Rough figures, taken from calculations and perturbed at random.

Within the approximate PBE0 approximation, the Eb for (Hf(In)-F(i))^{0} formed from Hf(In)^{+} + F(i)^{-} (energy released on pairing) for Hf on In's site next to interstitial F in InGaZnO4 (P2/m, an ordered alloy) (remark: Hf_In–F_i can rearrange into a lower defect; F_i can rearrange into a lower defect) takes the value 0.48 eV.
The approximate HSE06 prediction for the (+/0) level's depth below the conduction band minimum of the Ti-As pair (Ti(Si)–As(Si)) in 4H-SiC (P63mc) is 0.55 eV.
Approximate r²SCAN (8+/7+) level relative to the valence band maximum for the W-C pair (W(Hf)–C(O)) in monoclinic HfO2 (P21/c) (remark: the host may rearrange around C_O–W_Hf(+8); C_O–W_Hf(+8) may not be converged; the host may rearrange around C_O–W_Hf(+7); C_O–W_Hf(+7) may not be converged; C_O–W_Hf can rearrange into a lower defect): about 1.30 eV.
Approximate r²SCAN interfacial segregation energy (Si bulk reference) for Sb incorporated on Ge or Si sites at the boundary between the Ge layer and the underlying Si(111) (impurity sheet density 1.95×10¹⁴ cm⁻²): about -0.02 eV.
The table lists the approximate r²SCAN highest solute-jump saddle-point energy Esp for Si-vacancy-assisted migration of Si-site P in C54 TiSi2 as about 0.1 eV.
In approximate HSE06, the interfacial segregation energy (Si bulk reference) associated with interstitial Na at the GaP/Si(001) interface (impurity sheet density 1.69×10¹⁴ cm⁻²) is 0.03 eV.
The approximate HSE06 + spin-orbit coupling dopant segregation energy referenced to the bulk for the arsenic dopant replacing germanium at film site 7, next to 4 Ti and 1 Ge atoms, in sample 2 of an amorphous Ti0.50Ge0.50 contact to germanium is about -1.77 eV.
At the approximate r²SCAN with HSE06 band edges level, the Schottky barrier Φp for Mo2C on GaN(000-1) (remark: this method failed its lab check) is 1.71 eV.
Result for the H-S pair (H(i)–S(Ge)) in diamond-cubic Ge, approximate HSE06 level, Eb for (S(Ge)-H(i))^{+} formed from S(Ge)^{0} + H(i)^{+} (energy released on pairing): about 2.0 eV.
In the approximate r²SCAN with HSE06 band edges description of ScNiSi on ZnO(0001) (remark: this method failed its lab check), the Schottky barrier Φp is 2.54 eV.
The entry for WSe2 on PbI2 records the approximate r²SCAN+rVV10 with HSE06 band edges conduction band lineup (WSe2 measured from PbI2) as about 0.69 eV.
For Mn_Ga or Mn_In at the In0.25Ga0.75N/GaN(0001) interface (impurity sheet density 2.85×10¹⁴ cm⁻²) (remark: a nearly equal site gives another shift), approximate r²SCAN gives the ΔE (substituting for Ga in bulk In0.25Ga0.75N, relative to the main interface site) as about 0.0 eV.
For reference, the approximate r²SCAN+rVV10 with HSE06 band edges valence band lineup (BaTiO3 measured from GaAs) for P4mm BaTiO3(110) on F-43m GaAs(110) is -2.85 eV.
Method: approximate r²SCAN; property: lowest calculated energy vs. the NN pair (charge +2, separation 3.96 Å); structure: the vacancy-Hf pair (V(O)–Hf(Zr)) in monoclinic ZrO2; value: 0.1 eV.
